Task: estimate the ML-r2SCAN+U result for AgNi₂ScF₈ (silver nickel scandium fluoride) in Cmmm (T = 300 K).
Answer: isotopically pure lattice thermal conductivity 4 W/(m K)

Task: estimate the ML-r2SCAN result for Sr3Ce2ThN6 in C2/m.
Answer: mean lattice thermal conductivity with one isotope of each element at 300 K by the Boltzmann equation in r2SCAN 4 W/(m K)

Q: What does ML-r2SCAN+rVV10 give for Cs3CuTeS9 in Cmce (temperature: 300)?
A: The mean lattice thermal conductivity with one isotope of each element at 300 K by the Boltzmann equation in r2SCAN is 0.4 W/(m K).

Task: estimate the ML-r2SCAN result for Cs₂NaSc₃F₁₂ (cesium sodium scandium fluoride) in R3̄m (T = 300 K).
Answer: isotopically pure lattice thermal conductivity 1.2 W/(m K)

Q: What does ML-r2SCAN give for CuBiO₄ (copper bismuth oxide) in C2/c (T = 300 K)?
A: The isotopically pure lattice thermal conductivity is 8 W/(m K).

Q: What does ML-r2SCAN+rVV10 give for Cd₄AlPTe₄ in I4̄ (temperature: 300)?
A: The mean lattice thermal conductivity with one isotope of each element at 300 K by the Boltzmann equation in r2SCAN is 3 W/(m K).

Task: estimate the ML-r2SCAN result for BaIn2Se4 in P-1.
Answer: mean lattice thermal conductivity with one isotope of each element at 300 K by the Boltzmann equation in r2SCAN 1.0 W/(m K)

Task: estimate the ML-r2SCAN result for RaNb₂Ag₂O₇ (radium niobium silver oxide) in C2/c (T = 300 K).
Answer: isotopically pure lattice thermal conductivity 1.6 W/(m K)